Approximate values from a learned model for materials that may not exist (not first-principles results).

At the ML model of a learned potential level, amorphous gallium-germanium-selenium (16 at.% Ga, 10 at.% Ge and 74 at.% Se) shows a density of 4.26 g/cm³.
At the ML-DFT-r2SCAN level, Zn2P2Se7 (P1) shows an electron effective mass of 0.87 mₑ.
At the ML-DFT-r2SCAN level, the (111) surface of Y2Hf2O7 (Fd-3m) shows a γ_surf of 1.15 J/m2.
According to ML-HSE06+D3, CuInHo2 (I-42d) has a formation enthalpy of -0.41 eV atom⁻¹.